Estimates for ideal, clean interfaces

Task: estimate the ML-predicted r2SCAN+rVV10 result for a Nb3B2(110) [P4/mbm]/Ca(110) [Fm-3m] junction.
Answer: work of interfacial separation 2.4 J m-2

Task: estimate the ML-predicted r2SCAN+rVV10 result for a HfIr3(111) [Pm-3m]/CuAl(10-1) [C2/m] junction.
Answer: work of interfacial separation 4.25 J m-2

Q: What does ML-predicted r2SCAN+rVV10 give for a Nb5N6(0001) [P63/mcm]/ZrO2(100) [P42/nmc] junction (remark: this method failed a lab check: work of separation)?
A: The work of interfacial separation is 2.08 J m-2.

Q: What does ML-predicted r2SCAN+rVV10 give for a W2C(101) [Pbcn]/HfB2(10-11) [P6/mmm] junction?
A: The work of interfacial separation is 4.57 J m-2.

Q: What does ML-predicted r2SCAN+rVV10 give for a BaTiO3(010) [Amm2]/Gd3BiO3(100) [C2/m] junction?
A: The work of interfacial separation is 1.63 J m-2.

Task: estimate the ML-predicted r2SCAN+rVV10 result for a BN(110) [F-43m]/GdNbO4(010) [C2/c] junction.
Answer: work of interfacial separation 1.67 J m-2

Task: estimate the ML-predicted r2SCAN+rVV10 result for a WSi2(001) [I4/mmm]/InSb(110) [F-43m] junction (remark: this method failed a lab check: work of separation).
Answer: work of interfacial separation 1.34 J m-2

Q: What does ML-predicted r2SCAN+rVV10 give for a NbSi2(0001) [P6222]/TiSi2(001) [Fddd] junction?
A: The work of interfacial separation is 4.71 J m-2.

Q: What does ML-predicted r2SCAN+rVV10 give for an Ir(110) [Fm-3m]/W5Si3(110) [I4/mcm] junction?
A: The work of interfacial separation is 5.61 J m-2.

Task: estimate the ML-predicted r2SCAN+rVV10 result for a Ti3SiC2(0001) [P63/mmc]/ZrMo2(110) [Fd-3m] junction.
Answer: work of interfacial separation 5.13 J m-2

Q: What does ML-predicted r2SCAN+rVV10 give for a CaSnO3(001) [Pnma]/Sr3GaN3(10-11) [P63/m] junction?
A: The work of interfacial separation is 1.18 J m-2.

Q: What does ML-predicted r2SCAN+rVV10 give for Pbca HfO2(010) on P43212 ZnP2(001)?
A: The work of interfacial separation is 1.27 J m-2.